Surrogate-model predictions

monoclinic HfO2, nearest-neighbour configuration of interstitial Fe and interstitial O
functional: ML-HSE06
remark: shallow levels aren't counted
(+1/0) level measured from the valence band maximum: 2.33 eV

4H-SiC (space group P63mc), 1NN complex of Nb at a site normally held by C with Be occupying one Si site
functional: ML-predicted HSE06
remark: shallow levels aren't counted
transition level below conduction band (0/-1): 1.74 eV

alpha-Al2O3 (space group R-3c), nearest-neighbor pair of substitutional strontium on the aluminum sublattice and a N_O substitution
functional: ML-HSE06
remark: shallow levels aren't counted
transition level for -1/-2 relative to the VBM: 4.21 eV